- Pd-Rh-Al compound Pd<sub>7</sub>RhAl<sub>4</sub> [P-1, #2]: ML-r²SCAN predicted band gap 0.00 eV
- AlGa<sub>26</sub>NbCd<sub>8</sub>BaSe<sub>5</sub> [Amm2, #38]: ML-r²SCAN predicted band gap 0.00 eV
- Be<sub>5</sub>MgPb<sub>2</sub>O<sub>8</sub> (beryllium magnesium lead oxide) [Cc, #9]: ML-r²SCAN predicted band gap 3.35 eV
- Os<sub>9</sub>Sn<sub>2</sub>Zn<sub>4</sub>Zr<sub>2</sub>Hf [Cmmm, #65]: ML-r²SCAN predicted band gap 0.00 eV